ML estimates for known or invented materials (not first-principles results):

[ML-DFT-PBEsol] (021)-oriented Au3In surface (Pmmn): work function = 4.8 eV
[ML-DFT-r2SCAN] PrV2Al20 (Fd-3m): bulk modulus B0 = 100 GPa
[ML-r2SCAN+rVV10] I4/mcm Ta2Si(101) on P4/nmm BaHfN2(001) (remark: this method failed a lab check): work of separation = 1.7 J/m2
[ML-r2SCAN+rVV10] LiTmIn6GeSe13 (P-1): hole effective mass = 1.7 m_0
[an ML model of a dielectric-dependent hybrid + SOC] KxAg1−xSbO3 (x = 0.5)/K0.5Na0.5Ta0.5Nb0.5O3 interface, strained to LaScO3 (001) (remark: this method failed a lab check): valence band lineup (K0.5Ag0.5SbO3 measured from K0.5Na0.5Ta0.5Nb0.5O3) = 0.4 eV
[ML-DFT-r2SCAN] SrCa3CuNi3Ge4 (I23): E_form = -0.6 eV/atom
[ML-r2SCAN+rVV10] Zn7Cr2Ga3Te8Pt2 (P2/m): bulk modulus B0 = 61 GPa
[ML-r2SCAN+rVV10] MgF2(101) deposited on GeSe(100) (remark: this method failed a lab check): work of separation = 0.3 J/m2
[ML-HSE06 + SOC] InxGa1−xSb (x = 0.25)/In0.6875Ga0.3125As0.5625Sb0.4375 interface, strained to GaSb (001) (remark: this method failed a lab check): conduction band lineup (In0.6875Ga0.3125As0.5625Sb0.4375 measured from In0.25Ga0.75Sb) = -0.5 eV
[ML-HSE06 + SOC] AlSb/Cd0.875Mg0.125S0.3125Se0.6875 on InP(001) (remark: this method failed a lab check): conduction band lineup (Cd0.875Mg0.125S0.3125Se0.6875 measured from AlSb) = -0.9 eV
[ML-DFT-HSE06] Cr2Fe11P4O29 (P-3m1): optical dielectric constant = 4.4
[ML-DFT-r2SCAN] Ca3RhIn (C2/m): bare plasma frequency ωpl = 2.9 eV